Q: What does ML-r2SCAN shifted to the HSE06 gap give for Ba5O4(PO4)2 (P-1)?
A: The onset of direct absorption at 1 per μm is 4.9 eV.

Q: What does ML-r2SCAN shifted to the HSE06 gap give for Ag1 Hf1 In1 Se3 (Pmc2_1)?
A: The onset of direct absorption at 1 per μm is 1.2 eV.

Task: estimate the ML-r2SCAN+rVV10 shifted to the HSE06 gap result for H15 I1 N9 O30 (P1).
Answer: onset of direct absorption at 1 per μm 2.7 eV

Q: What does ML-r2SCAN+U shifted to the HSE06 gap give for Be1 Ni2 O4 (Cm)?
A: The onset of direct absorption at 1 per μm is 1.8 eV.